{"formula": "P3̄m1 SrMg₂Bi₂ (0001) grown on I4/mmm Ba₂SnO₄ (001)", "xc": "ML-r²SCAN+rVV10", "remark": "this method failed a lab check", "work of separation per unit area [J m-2]": 0.92}
{"formula": "C2/m Al₂O₃ (100) grown on Pmn2₁ Cu₃AsS₄ (010)", "xc": "ML-r²SCAN+rVV10", "remark": "this method failed a lab check", "work of separation per unit area [J m-2]": 0.36}
{"formula": "P4/mmm MnIr(110) on Fdd2 PdF4(010)", "xc": "ML-r²SCAN+rVV10", "remark": "this method failed a lab check", "work of separation per unit area [J m-2]": 4.29}
{"formula": "Cmcm BaPdS2(010) on R-3m Bi2Se3(0001)", "xc": "ML-r²SCAN+rVV10", "remark": "this method failed a lab check", "work of separation per unit area [J m-2]": 0.40}
{"formula": "Pnma Ru2Si(001) on P6/mmm HfB2(11-20), fit 4", "xc": "ML-r²SCAN+rVV10", "remark": "this method failed a lab check", "work of separation per unit area [J m-2]": 4.51}
{"formula": "Pm3̄m NiAl (110) grown on P4̄2₁m AgYTe₂ (100), lattice match 3", "xc": "ML-r²SCAN+rVV10", "remark": "this method failed a lab check", "work of separation per unit area [J m-2]": 0.99}
{"formula": "Fm-3m Au(100) on I4/mcm Cr5B3(101)", "xc": "ML-r²SCAN+rVV10", "remark": "this method failed a lab check", "work of separation per unit area [J m-2]": 3.42}
{"formula": "P3₁21 BaZnO₂ (0001) grown on R3̄ BaSnF₆ (101̄0)", "xc": "ML-r²SCAN+rVV10", "remark": "this method failed a lab check", "work of separation per unit area [J m-2]": 1.16}
{"formula": "Pm3̄m HoHg (100) grown on Cmcm ZrGe₂ (001)", "xc": "ML-r²SCAN+rVV10", "remark": "this method failed a lab check", "work of separation per unit area [J m-2]": 2.89}
{"formula": "Fm-3m CaS(100) on Fm-3m Li2S(111)", "xc": "ML-r²SCAN+rVV10", "remark": "this method failed a lab check", "work of separation per unit area [J m-2]": 0.52}
{"formula": "Pm3̄m FeRh (100) grown on Pa3̄ CuS₂ (110)", "xc": "ML-r²SCAN+rVV10", "remark": "this method failed a lab check", "work of separation per unit area [J m-2]": 3.32}
{"formula": "I4̄2d CuAlSe₂ (110) grown on Pnma Ni₂Si (100), lattice match 3", "xc": "ML-r²SCAN+rVV10", "remark": "this method failed a lab check", "work of separation per unit area [J m-2]": 1.70}
{"formula": "I4/mmm MoSi2(001) on Fm-3m ThO2(110)", "xc": "ML-r²SCAN+rVV10", "remark": "this method failed a lab check", "work of separation per unit area [J m-2]": 1.35}
{"formula": "Cmc2₁ WP₂ (010) grown on I4mm BaSrTi₂O₆ (100) [perovskite (110)]", "xc": "ML-r²SCAN+rVV10", "remark": "this method failed a lab check", "work of separation per unit area [J m-2]": 0.97}
{"formula": "Pm3̄m ThTe (100) grown on P6₃/mmc MoSe₂ (0001)", "xc": "ML-r²SCAN+rVV10", "remark": "this method failed a lab check", "work of separation per unit area [J m-2]": 1.74}
{"formula": "I4̄2d ZnGeP₂ (110) grown on P4̄m2 AlInP₂ (100) [zincblende (110)]", "xc": "ML-r²SCAN+rVV10", "remark": "this method failed a lab check", "work of separation per unit area [J m-2]": 1.97}
{"formula": "Fm3̄m NbN (100) grown on Fm3̄m CdO (100), lattice match 2", "xc": "ML-r²SCAN+rVV10", "remark": "this method failed a lab check", "work of separation per unit area [J m-2]": 1.77}
{"formula": "P6₃mc MoN (112̄0) grown on I4/m Nb₅Te₄ (110), lattice match 2", "xc": "ML-r²SCAN+rVV10", "remark": "this method failed a lab check", "work of separation per unit area [J m-2]": 1.67}
{"formula": "Imma BaAg₂ (011) grown on Im3̄m Ta (110)", "xc": "ML-r²SCAN+rVV10", "remark": "this method failed a lab check", "work of separation per unit area [J m-2]": 1.98}
{"formula": "R3̄m PtCoO₂ (0001) grown on Fm3̄m LiF (100)", "xc": "ML-r²SCAN+rVV10", "remark": "this method failed a lab check", "work of separation per unit area [J m-2]": 0.92}
{"formula": "R3̄c PrAlO₃ (112̄0) grown on R3̄c NdAlO₃ (011̄2)", "xc": "ML-r²SCAN+rVV10", "remark": "this method failed a lab check", "work of separation per unit area [J m-2]": 2.64}
{"formula": "Cmcm YSi(111) on Cmcm La3TaO7(100), fit 3", "xc": "ML-r²SCAN+rVV10", "remark": "this method failed a lab check", "work of separation per unit area [J m-2]": 1.07}
{"formula": "Pa3̄ PtP₂ (100) grown on Pm3̄m RbCaF₃ (100)", "xc": "ML-r²SCAN+rVV10", "remark": "this method failed a lab check", "work of separation per unit area [J m-2]": 0.38}
{"formula": "Fdd2 PtF₄ (110) grown on Pnma Ru₂Si (001)", "xc": "ML-r²SCAN+rVV10", "remark": "this method failed a lab check", "work of separation per unit area [J m-2]": 2.77}